Estimated by a model fitted to DFT

TaN (space group P-6m2), Hf migration by the vacancy mechanism, WC-type, on N's site, paired with a vacancy of N / ML-estimated r2SCAN / long-range migration barrier: 4.8 eV
diamond-cubic Ge, complex of Ga replacing a Ge atom and a W_Ge substitution / ML-estimated HSE06 (remark: shallow levels aren't counted) / transition level above valence band (+1/0): 0.67 eV